ML-r2SCAN predicts that monoclinic Al<sub>8</sub>Rh<sub>2</sub>B in C2/m, #12 has a 650 nm reflectance of 55.1 %. ML-r2SCAN predicts that La2Rh4MnSn in P-3m1 has a 650 nm reflectance of 54.6 %. ML-r2SCAN gives Sc6Rh5In in Immm a 650 nm reflectance of 52.7 %. ML-r²SCAN+rVV10 gives monoclinic MnRhNp<sub>4</sub>Se<sub>2</sub> in P2/m, #10 a 650 nm reflectance of 46.0 %. ML-r2SCAN predicts that orthorhombic GaAuAgCu in Amm2, #38 has a 650 nm reflectance of 75.4 %. ML-r2SCAN predicts that orthorhombic AgPdBa<sub>3</sub> in Cmmm, #65 has a 650 nm reflectance of 50.3 %. ML-r2SCAN predicts that Hf4Ir3Rh in I4/mmm has a 650 nm reflectance of 56.0 %. ML-r2SCAN predicts that Mg3NbW4 in Pmmm has a 650 nm reflectance of 57.4 %. ML-r2SCAN predicts that orthorhombic Pt<sub>2</sub>RhB in Pmmn, #59 has a 650 nm reflectance of 66.6 %. ML-r2SCAN predicts that CaV6Mo3C10 in C2/m has a 650 nm reflectance of 51.3 %. ML-r2SCAN predicts that orthorhombic Ag<sub>2</sub>NiSr<sub>2</sub> in Amm2, #38 has a 650 nm reflectance of 57.0 %. ML-r2SCAN predicts that tetragonal Ni<sub>2</sub>GaSi<sub>2</sub> in I4/mmm, #139 has a 650 nm reflectance of 55.5 %. ML-r2SCAN gives orthorhombic Zn<sub>4</sub>RhBa in Pmma, #51 a 650 nm reflectance of 63.0 %. ML-r2SCAN gives triclinic Fe<sub>15</sub>InAl<sub>5</sub>Nb<sub>3</sub> in P-1, #2 a 650 nm reflectance of 57.2 %. ML-r2SCAN predicts that monoclinic Ga<sub>2</sub>Pt<sub>3</sub>Y<sub>2</sub> in C2/m, #12 has a 650 nm reflectance of 55.3 %. ML-r2SCAN gives InSi2SnBiB2 in P3m1 a 650 nm reflectance of 53.2 %. ML-r2SCAN predicts that rhombohedral MnMg<sub>2</sub>LaCa in R3, #146 has a 650 nm reflectance of 60.5 %. ML-r2SCAN gives orthorhombic Sn<sub>2</sub>Au<sub>8</sub>Mg in Immm, #71 a 650 nm reflectance of 78.0 %. ML-r2SCAN gives tetragonal AgMgSrGe<sub>2</sub> in I-4m2, #119 a 650 nm reflectance of 43.2 %. ML-r2SCAN gives cubic GaRuCoGe in F-43m, #216 a 650 nm reflectance of 53.0 %. ML-r2SCAN predicts that orthorhombic Pd<sub>6</sub>Al<sub>2</sub>Nb<sub>2</sub>KSe<sub>6</sub> in Cmmm, #65 has a 650 nm reflectance of 40.4 %. ML-r2SCAN gives EuRu2Cu2 in I4/mmm a 650 nm reflectance of 59.8 %. ML-r2SCAN gives tetragonal In<sub>2</sub>MoZr<sub>2</sub>Ca in P4/mmm, #123 a 650 nm reflectance of 50.4 %. ML-r2SCAN gives Mg5VRh6 in Cmmm a 650 nm reflectance of 59.7 %. ML-r2SCAN gives Hf3Mo2Ni in P4/mmm a 650 nm reflectance of 61.4 %. ML-r2SCAN gives Zr2Ir3AuSb4 in Amm2 a 650 nm reflectance of 49.5 %. ML-r2SCAN predicts that BiVSe in P213 has a 650 nm reflectance of 46.8 %. ML-r2SCAN gives monoclinic ordered Ca<sub>0.5</sub>Ba<sub>1.5</sub>Au in C2/m, #12 a 650 nm reflectance of 65.9 %. ML-r2SCAN gives GaSi2Ag2Pt2Au2 in R3m a 650 nm reflectance of 61.4 %. ML-r2SCAN gives ScZrSb2 in R3m a 650 nm reflectance of 44.1 %. ML-r2SCAN gives YbGa6 in Im-3 a 650 nm reflectance of 62.0 %. ML-r2SCAN predicts that orthorhombic Co<sub>2</sub>Ir<sub>5</sub>La in Immm, #71 has a 650 nm reflectance of 66.1 %.